The numbers that follow are not calculations or measurements: all are machine-learned estimates of what the specified method would give. Some random noise has been added.

Based on surrogate r²SCAN, the relaxed film-substrate work of separation for the Pt(111)/rhenium trioxide-structured ReO3(110) interface after the addition of 6.3 atoms/nm² of O (remark: not checked against measurements) is estimated at 0.0 J/m².
The surrogate r²SCAN work of adhesion (energy per area to part the interface into relaxed surfaces, leaving the impurity where the energy is lower) for Pd(001) bonded to M′-fergusonite-structured YTaO4(010) with Cl at a coverage of 1.00 ML in between (remark: not checked against measurements) is 0.0 J/m².
In surrogate r²SCAN+rVV10, the relaxed interfacial work of separation associated with TaN(110) (rock salt type) coated with Pb(001), with 1.22 ML of B at the boundary (remark: this method has passed no lab check, and failed one on pairs that react) is about 1.7 J/m².
The surrogate r²SCAN+rVV10 data give the relaxed adhesion energy (work per area to split the interface, minimized over which surface keeps the impurity) for Bi(0001) on CuAl2-structured Ta2Si(101) with a sheet density of 1.1e15 N atoms per cm² trapped beneath the film (remark: this method has passed no lab check, and failed one on pairs that react) as 0.3 J/m².
Within surrogate r²SCAN, the work of separation for W(110) bonded to ZrO2(110) (polar orthorhombic hafnia type) with Cl at a coverage of 0.91 ML in between (remark: not checked against measurements) comes to 0.76 J/m².
The predicted relaxed adhesion energy (work per area to split the interface, minimized over which surface keeps the impurity) for the TiN(001)/Al-terminated 211 MAX-structured V2AlC(0001) interface after the addition of N at an areal density of 12.8 nm^-2 (remark: not checked against measurements), using surrogate r²SCAN, is 1.52 J/m².
Evaluating the interfacial work of separation (both surfaces relaxed, impurity retained by the one that binds it more strongly) for the Pd(001)/C-terminated tungsten carbide-structured WC(0001) interface after the addition of 4.6e14 H atoms per square centimetre (remark: not checked against measurements) with surrogate r²SCAN gives 3.9 J/m².
Property: separation energy per unit area (after relaxation, impurity kept on the side that minimizes the energy); system: GeO2(110) (rutile type) coated with CuPd(110), with a sheet density of 1.9e14 S atoms per cm² at the boundary (remark: this method failed a lab check: a work of adhesion's change between two substrates); surrogate r²SCAN+rVV10 value: about 0.7 J/m².
Density functional theory with surrogate r²SCAN puts the relaxed separation work for the Fe(110)/Zr-terminated aluminium diboride-structured ZrB2(0001) junction incorporating O impurities at 1.2e15 cm⁻² (remark: not checked against measurements) at about 0.9 J/m².
Applied to the Pd(001)/Sr-terminated orthorhombic perovskite-structured SrSnO3(010) stack with an amount of F equivalent to 0.33 ML between the layers (remark: not checked against measurements), surrogate r²SCAN gives the relaxed work of adhesion as about 1.03 J/m².
